Estimates from a network trained on simulations for known or invented materials:

[ML-r2SCAN+rVV10 with HSE06 band edges] film of cubic ScPdSb(100) on tetragonal GeO2(110): conduction band offset (ScPdSb relative to GeO2) = 0.27 eV
[ML-r2SCAN+rVV10] PuB6O12 (space group R-3): Debye velocity = 2.49 km/s
[ML-PBEsol] Sn3PdBa3 (space group C2/m): density ρ = 6.23 g/cc
[ML-r²SCAN] AgLaN2 (space group P4/nmm): elastic stiffness C66 = 59.8 GPa